* hexagonal ZrPdGa [P-62m, #189]: ML-DFT (r2SCAN) phonon-limited resistivity at 300 K 79 μΩ cm
* tetragonal Hf10ScGa6Sn4Pd [P4/mmm, #123]: ML-DFT (r2SCAN) phonon-limited resistivity at 300 K 39 μΩ cm
* Zr6Pt7Al16 [Fm-3m]: ML-DFT (r2SCAN) phonon-limited resistivity at 300 K 51 μΩ cm
* trigonal Nb10AlNi16Ge7C3 [P-3m1, #164]: ML-DFT (r2SCAN) phonon-limited resistivity at 300 K 119 μΩ cm
* NbGe [P6/mmm]: ML-DFT (r2SCAN) phonon-limited resistivity at 300 K 42 μΩ cm
* rhombohedral Ba3CuAg6Pd6 [R-3m, #166]: ML-DFT (r2SCAN) phonon-limited resistivity at 300 K 19 μΩ cm
* orthorhombic Ag8Au4Ge [Cmce, #64]: ML-DFT (r2SCAN) phonon-limited resistivity at 300 K 11 μΩ cm
* tetragonal Zr12Be2ZnCu9 [I4/mmm, #139]: ML-DFT (PBEsol) phonon-limited resistivity at 300 K 99 μΩ cm